# Surrogate-model predictions for possibly hypothetical materials (not calculations)

With ML-r²SCAN, we obtain for ZrTe₃ deposited on Si (111) an interface energy of 0.5 J/m².
With ML-r²SCAN, we obtain for Pt₂Si deposited on α-Ga₂O₃ (0001) an interface energy of 0.4 J/m².
Calculations on Mo₂N deposited on GaN (000-1) with ML-r²SCAN yield an interface energy of 1.2 J/m².
Calculations on Mo₃Si deposited on AlGaN₂ (000-1) with ML-r²SCAN yield an interface energy of 1.7 J/m².
Calculations on Ti₂Cu₃ deposited on ZnSe (001) with ML-r²SCAN yield an interface energy of -0.1 J/m².
Calculations on Nb₅Sb₄ deposited on InAlAs₂ (001) with ML-r²SCAN yield an interface energy of 0.9 J/m².
With ML-r²SCAN, we obtain for V₄As₃ deposited on InAlAs₂ (001) an interface energy of 1.1 J/m².
Calculations on Fe₅Si₃ deposited on Cd₂SeTe (001) with ML-r²SCAN yield an interface energy of 1.9 J/m².
With ML-r²SCAN, we obtain for YB₂ deposited on F-terminated diamond (110) an interface energy of -4.2 J/m².
Calculations on VIr₃ deposited on c-BN (110) with ML-r²SCAN yield an interface energy of 4.1 J/m².
With ML-r²SCAN, we obtain for PdGa₅ deposited on InGaAs₂ (110) an interface energy of 0.5 J/m².
With ML-r²SCAN, we obtain for WB2 on β-Ga2O3(001) an interface energy of 1.9 J/m².
Calculations on Au₂Bi deposited on AlGaN₂ (10-10) with ML-r²SCAN yield an interface energy of 1.4 J/m².
With ML-r²SCAN, we obtain for Fe₃Pt deposited on AlN (0001) an interface energy of 3.1 J/m².
Calculations on CuGa₂ deposited on AlGaSb₂ (001) with ML-r²SCAN yield an interface energy of 0.6 J/m².
Calculations on VB₂ deposited on Si (111), with Ti segregation with ML-r²SCAN yield an interface energy of 0.9 J/m².
With ML-r²SCAN, we obtain for ScB2 on AlGaAs2(001) an interface energy of 0.9 J/m².
With ML-r²SCAN, we obtain for Yb₃Si₅ deposited on AlGaN₂ (10-10) an interface energy of 1.0 J/m².
Calculations on Ti deposited on 3C-SiC (100) with ML-r²SCAN yield an interface energy of 0.3 J/m².
Calculations on Ru2Si on AlGaAs2(001) with ML-r²SCAN yield an interface energy of 1.1 J/m².
Calculations on Er₅Si₃ deposited on Ge (100) with ML-r²SCAN yield an interface energy of -0.4 J/m².
With ML-r²SCAN, we obtain for CoSi₂ deposited on AlGaN₂ (0001) an interface energy of 1.5 J/m².
With ML-r²SCAN, we obtain for NiGe deposited on ZnSe (001) an interface energy of 1.3 J/m².
Calculations on AuPb₃ deposited on InGaP₂ (001) with ML-r²SCAN yield an interface energy of 0.6 J/m².